At the ML-r2SCAN meta-GGA level, Mg<sub>3</sub>CO<sub>5</sub> in P2<sub>1</sub> shows a predicted bandgap energy of 5.13 eV.